Output of a DFT surrogate for real and hypothetical materials.

Compound; Functional; Remark; Work of separation W_sep [J m⁻²]
bilayer Pd2ClTe2; ML-r²SCAN+rVV10; this method failed a lab check; 0.51
LaSe2S in bilayer form; ML-r²SCAN+rVV10; this method failed a lab check; 0.36
CoPtSe4 in bilayer form; ML-r²SCAN+rVV10; this method failed a lab check; 0.62
TaRhTe4 in bilayer form; ML-r²SCAN+rVV10; this method failed a lab check; 0.36